La2HgTiO6(010) surface (space group #14), from the bulk band edges by ML-HSE06 → valence band maximum below the vacuum level 6.41 eV
amorphous As80La20 oxide by an ML model of a learned potential → density 4.16 g/cm³
AuInMoS4 (space group #147), V_Au^0, Au-rich conditions by ML-r2SCAN+rVV10 → defect formation energy 0.55 eV
LiYW2O8 (lithium yttrium tungstate) (space group #15) by ML-r2SCAN → B_0 103 GPa
NiAl (110) on TiO2 (100) (rutile type) by ML-r2SCAN+rVV10 with HSE06 band edges → E_c − E_F at the interface 0.29 eV
amorphous Si72Al25Y3 oxide by ML-r2SCAN (remark: a learned potential made the glass) → estimated E_g including tail states 4.82 eV
Sr2Ge4TaAs3 (space group #115) by ML-r2SCAN → plasma frequency ω_p 4.05 eV
Cu (copper) (space group #225), Si at infinite dilution by ML-r2SCAN → solution energy relative to the elemental solute -0.22 eV